ML-r2SCAN gives YInSeS$_{2}$ (space group Pnma) a cohesive energy of 4.50 eV/atom.

ML-r²SCAN+rVV10 predicts that (H$_{3}$O)PF$_{6}$ (space group Pnma) has a cohesive energy of 3.92 eV/atom.

ML-r2SCAN gives Nb$_{3}$ZrCo$_{4}$ (space group P4/mmm) a cohesive energy of 5.67 eV/atom.

ML-r2SCAN gives BaFe$_{5}$In$_{3}$ (space group P2$_{1}$/m) a cohesive energy of 3.58 eV/atom.

ML-r2SCAN predicts that MoBa$_{2}$ (space group C2/m) has a cohesive energy of 3.16 eV/atom.

ML-r2SCAN gives Mg$_{2}$RuRhZn$_{6}$ (space group Immm) a cohesive energy of 2.60 eV/atom.

ML-r²SCAN+rVV10 predicts that Zn(NO$_{2}$)F$_{3}$ (space group P6$_{3}$/m) has a cohesive energy of 3.49 eV/atom.

ML-r²SCAN+rVV10 gives ScSnTe$_{2}$ (space group P4/mmm) a cohesive energy of 3.95 eV/atom.

ML-r2SCAN predicts that MgZrNi$_{2}$ (space group Fm-3m) has a cohesive energy of 4.49 eV/atom.

ML-r2SCAN gives MgZr$_{4}$S$_{8}$ (space group P6$_{3}$/mmc) a cohesive energy of 5.50 eV/atom.

ML-r2SCAN predicts that CrIr2Cu (space group P4/mmm) has a cohesive energy of 5.50 eV/atom.

ML-r2SCAN predicts that Sr$_{3}$Pd$_{4}$Ga$_{4}$ (space group I-43m) has a cohesive energy of 3.72 eV/atom.

ML-r2SCAN gives Cu$_{3}$La$_{4}$Al (space group C2/m) a cohesive energy of 4.06 eV/atom.

ML-r2SCAN gives La$_{3}$ScPd$_{2}$ (space group P-3m1) a cohesive energy of 4.52 eV/atom.

ML-r2SCAN gives Sr5Al5Te (space group P-6m2) a cohesive energy of 3.22 eV/atom.

ML-r2SCAN predicts that LaTaInRhSe$_{3}$ (space group Imma) has a cohesive energy of 4.99 eV/atom.